These calculated values have been blurred a little, so none is exact

[approximate HSE06] polar orthorhombic HfO2 (Pca2_1, No. 29), La replacing Hf next to Y replacing Hf (La_{Hf}–Y_{Hf}) (remark: the host may rearrange around La_Hf–Y_Hf(+1); the host may rearrange around La_Hf(+1)): pairing energy ((La_{Hf}–Y_{Hf}) (q = +1) formed from La_{Hf} (q = +1) + Y_{Hf} (q = 0), energy released on pairing) = 0.77 eV
[approximate HSE06] alpha-quartz SiO2 (P3_221, No. 154), Ge replacing Si next to a Si vacancy (Ge_{Si}–V_{Si}) (remark: Ge_Si–v_Si(-4) has rearranged away from the named sites; Ge_Si–v_Si(-4) may not be converged; Ge_Si–v_Si can rearrange into a lower defect; v_Si(-4) may not be converged): pairing energy ((Ge_{Si}–V_{Si}) (q = -4) formed from Ge_{Si} (q = 0) + V_{Si} (q = -4), energy released on pairing) = 0.62 eV
[approximate HSE06] α-Al2O3 (R-3c), F on O's site next to La on Al's site: pairing energy ((F_{O}–La_{Al}) (q = +2) formed from F_{O} (q = +1) + La_{Al} (q = +1), energy released on pairing) = 0.23 eV
[approximate HSE06] wurtzite AlN, Ge replacing Al next to Ge replacing Al (Ge_{Al}–Ge_{Al}): pairing energy (Fermi level in the middle of the gap, energy released on pairing) = -0.64 eV
[approximate HSE06] monoclinic ZrO2, Mg replacing Zr next to Sc replacing Zr (Mg_{Zr}–Sc_{Zr}) (remark: the host may rearrange around Mg_Zr–Sc_Zr(0); the host may rearrange around Mg_Zr(+1)): pairing energy ((Mg_{Zr}–Sc_{Zr}) (q = 0) formed from Mg_{Zr} (q = +1) + Sc_{Zr} (q = -1), energy released on pairing) = 1.23 eV
[approximate HSE06] 3C-SiC, Al replacing Si next to N replacing C (Al_{Si}–N_{C}): pairing energy ((Al_{Si}–N_{C}) (q = 0) formed from Al_{Si} (q = -1) + N_{C} (q = +1), energy released on pairing) = 1.18 eV
[approximate HSE06] wurtzite GaN (P6_3mc, No. 186), Ge replacing Ga next to Si replacing Ga (Ge_{Ga}–Si_{Ga}): pairing energy (Fermi level in the middle of the gap, energy released on pairing) = -0.81 eV
[approximate HSE06] h-BN (P6_3/mmc, No. 194), Al replacing B next to Mg replacing B (Al_{B}–Mg_{B}) (remark: Al_B–Mg_B(0) has rearranged away from the named sites): pairing energy (neutral pair from neutral constituents, energy released on pairing) = 0.61 eV
[approximate HSE06] c-In2O3, Hf replacing In next to H at an interstitial site (Hf_{In}–H_{i}): pairing energy (neutral pair from neutral constituents, energy released on pairing) = -0.51 eV
[approximate HSE06] InGaZnO4 (P2/m, No. 10), Zn-on-Ga antisite next to H at an interstitial site (Zn_{Ga}–H_{i}), an ordered alloy: pairing energy (Fermi level at the conduction band minimum, energy released on pairing) = 0.6 eV
[approximate HSE06] diamond cubic Si (Fd-3m, No. 227), substitutional Zn atom next to Na at an interstitial site (Zn_{Si}–Na_{i}): pairing energy (neutral pair from neutral constituents, energy released on pairing) = 1.94 eV
[approximate HSE06] zinc-blende GaP (F-43m), Zn on Ga's site next to a vacancy of P (remark: v_P can rearrange into a lower defect): pairing energy ((Zn_{Ga}–V_{P}) (q = -2) formed from Zn_{Ga} (q = -1) + V_{P} (q = -1), energy released on pairing) = -0.51 eV
[approximate HSE06] zincblende InP (F-43m, No. 216), Cd replacing In next to H at an interstitial site (Cd_{In}–H_{i}): pairing energy (Fermi level at the valence band maximum, energy released on pairing) = 0.62 eV
[approximate HSE06] B4 ZnO, Cu replacing Zn next to a Zn self-interstitial (Cu_{Zn}–Zn_{i}): pairing energy (neutral pair from neutral constituents, energy released on pairing) = 2.43 eV